Machine-learning estimates, not calculations

## I41/amd YPO4(100) on P3121 Te(10-10)
ML-r2SCAN+rVV10 results
work of separation: 0.3 J m-2

## Os(0001) on top of OsO₂(101) (rutile type)
ML-r2SCAN+rVV10 results
remark: this method has passed no lab check, and failed one on pairs that react
work of separation: 3.2 J m-2